{"compound": "Hf₄NiPt₃", "space_group": "Pm, No. 6", "method": "ML-r²SCAN", "shear elastic modulus [GPa]": 52}
{"compound": "Sc₂Be₆P₄O₁₉", "space_group": "P2₁, No. 4", "method": "ML-r²SCAN", "isotopically pure average lattice thermal conductivity at 300 K (r2SCAN, BTE) [W/m·K]": 8.6}
{"compound": "CaTm₆Sc₂TeS₁₂", "space_group": "P-1, No. 2", "method": "ML-r²SCAN", "shear elastic modulus [GPa]": 32.7}
{"compound": "NbO(PO₄)", "space_group": "P4₁2₁2, No. 92", "system": "(110) surface, from the bulk band edges", "method": "ML-HSE", "ionization potential (IP) [eV]": 10.35}
{"compound": "gadolinium aluminate (001) [Pnma] deposited on silver aluminum selenide (101) [I-42d]", "method": "ML-r²SCAN+rVV10 with HSE06 band edges", "remark": "4f levels left out", "band offset VBM(GdAlO₃) − VBM(AgAlSe₂) [eV]": -2.42}
{"compound": "Pnma ZrGe(110) on P-4m2 InGaSb2(001) [zincblende (100)]", "method": "ML-r²SCAN+rVV10", "remark": "this method failed a lab check", "work per unit area to separate the interface into two free surfaces [J m⁻²]": 1.39}
{"compound": "Ti₁₁PtC₃N₉", "space_group": "Cmmm, No. 65", "method": "ML-r²SCAN", "intrinsic resistivity at 300 K [μΩ·cm]": 45.0}
{"compound": "Sr₂NiZn₂As₃", "space_group": "P6₃/mmc, No. 194", "method": "ML-r²SCAN", "bulk modulus B [GPa]": 66}
{"compound": "Ca₄La₁₁Ga₉Rh₁₀(031) surface", "space_group": "Amm2, No. 38", "method": "ML-r²SCAN", "WF [eV]": 2.93}
{"compound": "amorphous Sb₂₂Se₄₂S₃₆", "method": "ML-HSE", "remark": "a learned potential made the glass", "estimated band gap Eg excluding band-tail states [eV]": 1.69}
{"compound": "amorphous Si₀.₉₂Al₀.₀₈O₁.₃₇₇N₀.₃₈₈", "method": "ML-r²SCAN+rVV10", "remark": "a learned potential made the glass", "mass density (ρ) [g/cm^3]": 2.48}
{"compound": "film of Si₀.₆Mg₀.₄O₁.₁₆N₀.₂₉ on gallium arsenide", "method": "ML-r²SCAN with hybrid band edges", "remark": "a learned potential made the glass; this method failed a lab check", "band offset CBM(Si₀.₆Mg₀.₄O₁.₁₆N₀.₂₉) − CBM(GaAs) [eV]": 2.76}